Read every value below as a machine-learned estimate of what the stated method would give, not as a calculation or measurement. Some random noise has been added.

System: germanium containing a single Ti interstitial attached to a monovacancy with two As substituted in its first shell; functional: ML-predicted HSE06; sequential binding energy (energy with which the preformed neutral cluster holds one further neutral interstitial): 2.92 eV.
Entry for interstitial vanadium added to a vacancy decorated with two Ge on adjacent substitutional sites in silicon: ML-predicted HSE06 interstitial binding energy (relative to the existing neutral cluster and a distant neutral interstitial, positive if bound) = 3.3 eV.
The value we adopt for the ML-predicted HSE06 defect-pair binding energy (all species neutral, positive for attraction) of a defect pair in silicon with Mn at a site normally held by Si next to Zn at a site normally held by Si is 0.7 eV.
The predicted neutral-interstitial binding energy for the complex formed when interstitial N joins the vacancy-dopant cluster GaV in Si (Fd-3m), using ML-predicted HSE06, is 4.6 eV.
For the binding energy for B at an interstitial site adjacent to Ag substituting for Ge in SiGe, ordered as zinc blende (the real alloy is random) (remark: all defects neutral), the ML-predicted HSE06 value is 3.09 eV.
If you need the pair binding energy (neutral charge states, negative if unbound) for the nearest-neighbour pair of W substituting for Ge and an interstitial Zn atom in SiGe, ML-predicted HSE06 gives 1.9 eV.
We consider the Na_Ge substitutional defect adjacent to Li at an interstitial site in SiGe, ordered as zinc blende (the real alloy is random), for which the ML-predicted HSE06 pair binding energy (energy of the isolated neutral defects minus that of the neutral pair) is 1.94 eV.
The ML-predicted HSE06 result for the interstitial trapping energy of the vanadium interstitial trapped by a cluster of three Sn substituted next to a vacancy in Si (remark: all defects neutral) is 1.9 eV.
With the ML-predicted HSE06 functional, the neutral-pair binding energy (positive when the pair is more stable than its separate neutral parts) for the 1NN complex of Be on the Si sublattice with a single Ru atom replacing Ge in SiGe works out to 0.7 eV.
This section concerns a monovacancy with one N substituted in its first shell in Si (Fd-3m) with the W_i defect attached, whose neutral-interstitial binding energy in ML-predicted HSE06 is 3.10 eV.
ML-predicted HSE06 | Mo occupying one Ge site immediately neighbouring substitutional Re on the Ge site in germanium (remark: all defects neutral) | defect-pair binding energy | 1.6 eV
System: the defect in silicon made by adding interstitial H to a vacancy decorated with one Zn on adjacent substitutional sites (remark: all defects neutral); functional: ML-predicted HSE06; interstitial-to-cluster binding energy: 2.73 eV.
In ML-predicted HSE06, the neutral-state binding energy associated with a defect pair in Si (Fd-3m) with the Ta_Si substitutional defect next to the Ba_Si substitutional defect is 3.11 eV.
Result for the Na_Si substitutional defect and In occupying one Ge site in adjacent positions in the SiGe, ordered as zinc blende (the real alloy is random) lattice (remark: all defects neutral), ML-predicted HSE06 level, defect-pair binding energy: about 1.5 eV.
Note that the ML-predicted HSE06 neutral-state binding energy for the Ru_i defect and one Ag atom in an interstitial position on neighbouring sites in silicon is about 0.3 eV.
For a system consisting of the Nb-on-Si substitution as a nearest neighbour of substitutional Be on the Si site in silicon, the ML-predicted HSE06 pair stabilization energy (energy saved by combining two neutral defects into a neutral complex) is 1.78 eV.
For the total neutral-cluster binding energy for the dopant-decorated vacancy B2GaV in Ge (Fd-3m), the ML-predicted HSE06 value is 0.72 eV.
Note on a single Ge3NV defect in Si (remark: all defects neutral): total cluster binding energy with ML-predicted HSE06 is 3.7 eV.
